Machine-learning estimates, not calculations

cubic GeTe(100) covered by monoclinic Cu6Sn5(110) by ML-predicted r2SCAN+rVV10 (remark: this method failed a lab check: work of separation) → work of separation 1.1 J/m2
cubic LiI(100) covered by tetragonal Pt2Si(112) by ML-predicted r2SCAN+rVV10 (remark: this method failed a lab check: work of separation) → work of separation 0.6 J/m2
hexagonal Ti2GaC(0001) covered by hexagonal Ho(0001) by ML-predicted r2SCAN+rVV10 → work of separation 3.3 J/m2
cubic Cu2O(110) covered by monoclinic HfS3(001) by ML-predicted r2SCAN+rVV10 → work of separation 1.1 J/m2
hexagonal Pm(0001) covered by rhombohedral HgIn(01-12) by ML-predicted r2SCAN+rVV10 → work of separation 2.2 J/m2
hexagonal InN(11-20) covered by orthorhombic SrH2(001) by ML-predicted r2SCAN+rVV10 → work of separation 1.2 J/m2
cubic Li2Te(111) covered by cubic CdS(111)A by ML-predicted r2SCAN+rVV10 → work of separation 0.7 J/m2
orthorhombic CuSbS2(001) covered by orthorhombic BaNb2O6(001) by ML-predicted r2SCAN+rVV10 → work of separation 0.9 J/m2
P63/mmc Tm(0001) on P63/mmc Ho(0001) by ML-predicted r2SCAN+rVV10 → work of separation 2.5 J/m2
P-6m2 MoC(10-10) on Fm-3m PbSe(100) by ML-predicted r2SCAN+rVV10 (remark: this method failed a lab check: work of separation) → work of separation 1.1 J/m2
cubic YRh2(111) covered by hexagonal V2GaC(0001) by ML-predicted r2SCAN+rVV10 → work of separation 3.5 J/m2
I41/amd Sn(110) on P-3m1 MgAl2C2(10-11) by ML-predicted r2SCAN+rVV10 (remark: this method failed a lab check: work of separation) → work of separation 0.8 J/m2